AsBeGaS3 (space group C2221), neutral sulfur vacancy (V_S), S-rich
functional: ML-r²SCAN
E_form: 2.42 eV

amorphous Zr34Ge28Cr23Si15 oxide
functional: ML-r²SCAN+rVV10
remark: a learned potential made the glass
density (d): 4.23 g/cm^3